According to ML-r²SCANh, monoclinic Ca<sub>2</sub>YVO<sub>6</sub> (space group #14) has a static relative permittivity of 71.
According to ML-r²SCAN, the (10-110) surface of Tl2MgSe2 (space group R-3m) has a specific surface energy of 0.15 J/m^2.
At the ML-PBEsol+U level, tetragonal SrRuO<sub>4</sub> (space group #88) shows an electronic dielectric constant of 4.77.
According to ML-HSE06 + spin-orbit coupling, an InGaSb (18.75% In)/In<sub>0.625</sub>Al<sub>0.375</sub>As<sub>0.5</sub>Sb<sub>0.5</sub> heterostructure grown on GaSb(110) (remark: this method failed a lab check) has a conduction band offset of In<sub>0.625</sub>Al<sub>0.375</sub>As<sub>0.5</sub>Sb<sub>0.5</sub> with respect to In<sub>0.1875</sub>Ga<sub>0.8125</sub>Sb of -0.13 eV.
According to ML-r²SCAN, cubic Ti<sub>19</sub>N<sub>20</sub> (space group #225) has a ΔE<sub>f</sub> of -1.90 eV per atom.
At the ML-r²SCAN+rVV10 with HSE06 band edges level, a tetragonal MoSi<sub>2</sub>(101) contact to trigonal MgCl<sub>2</sub>(0001) (remark: this method failed a lab check) shows an electron barrier height of 2.92 eV.
According to ML-HSE06 + spin-orbit coupling, a MgTe/ZnCdTe (43.75% Zn) heterostructure grown on Zn<sub>0.0625</sub>Mg<sub>0.9375</sub>Te(001) (remark: this method failed a lab check) has a valence band offset of MgTe with respect to Zn<sub>0.4375</sub>Cd<sub>0.5625</sub>Te of -0.78 eV.
According to ML-r²SCAN+rVV10, a rhombohedral GaAlAs<sub>2</sub>(01-18) slab (space group #160) has an ionization energy of 5.43 eV.
At the ML-r²SCAN level, monoclinic CaMgMn<sub>4</sub> (space group #15) shows a plasma energy of 1.81 eV.
According to an ML model of the study of a defect (r²SCAN, against HSE06's band edges), interstitial H in BeSe (space group P63mc) (remark: further charges may be stable) has a defect formation enthalpy at mid-gap E<sub>F</sub> under the growth conditions most favourable to the defect of 2.32 eV.
At the ML-r²SCAN+U level, triclinic HgV<sub>2</sub>(P<sub>2</sub>O<sub>7</sub>)<sub>2</sub> (space group #2) shows a bulk elastic modulus of 64 GPa.
According to ML-HSE06 + spin-orbit coupling, an InPSb (18.75% Sb)/CdSSe (12.5% Se) heterostructure grown on Zn<sub>0.375</sub>Cd<sub>0.625</sub>Se(001) (remark: this method failed a lab check) has a valence band offset of InP<sub>0.8125</sub>Sb<sub>0.1875</sub> with respect to CdS<sub>0.875</sub>Se<sub>0.125</sub> of 1.24 eV.
At the ML-HSE level, Li5NbO5 (space group C2/c) shows an electronic dielectric constant of 3.20.
At the ML-r²SCAN with HSE06 band edges level, Cl<sub>S</sub> in triclinic K<sub>2</sub>ZnSb(SH)S<sub>3</sub> (space group #2) (remark: further charges may be stable) shows an E(0/-) - E<sub>VBM</sub> of 2.27 eV.
At the ML-r²SCAN and HSE06 level, Sr4Nb3WF24 (space group P-1) shows a static relative permittivity of 7.2.
According to ML-DD-r²SCANH with spin-orbit coupling, orthorhombic BaSr<sub>3</sub>Pb<sub>4</sub>O<sub>12</sub> (space group #65) has an estimated bandgap of 1.54 eV.
At the ML-HSE level, N<sub>O</sub> in hexagonal Mg<sub>2</sub>W<sub>3</sub>O<sub>8</sub> (space group #186) (remark: further charges may be stable) shows an E(+/0) - E<sub>VBM</sub> of 0.62 eV.
According to ML-r²SCAN, rhombohedral Ca<sub>2</sub>RhZn<sub>3</sub> (space group #166) has a bulk elastic modulus of 73 GPa.
According to ML-r²SCAN, cubic Bi<sub>3</sub>InAs<sub>4</sub> (space group #215) (remark: without LO-TO splitting) has a highest-frequency Γ mode without LO–TO splitting of 184 cm⁻¹.
According to ML-r²SCAN+rVV10 with HSE06 band edges, I4/mmm WSi2(110) on Fm-3m Na2O(110), fit 4 (remark: this method failed a lab check) has an electron barrier height of 0.25 eV.
According to ML-r²SCAN, tetragonal Mn<sub>5</sub>Ti<sub>6</sub>Te<sub>5</sub> (space group #82) has an estimated bandgap of 0.00 eV.
According to ML-HSE, N<sub>O</sub> in trigonal Na<sub>14</sub>Cd<sub>2</sub>O<sub>9</sub> (space group #147) (remark: further charges may be stable) has an E(0/-) - E<sub>VBM</sub> of 2.58 eV.
At the ML-HSE06 + spin-orbit coupling level, Al0.0625Ga0.9375N/In0.3125Al0.4375Ga0.25N on GaN(10−10) (remark: this method failed a lab check) shows a valence band offset of Al<sub>0.0625</sub>Ga<sub>0.9375</sub>N with respect to In<sub>0.3125</sub>Al<sub>0.4375</sub>Ga<sub>0.25</sub>N of -0.08 eV.
At the ML-r²SCAN level, tetragonal NaYSi<sub>4</sub> (space group #119) shows a shear modulus of 39.5 GPa.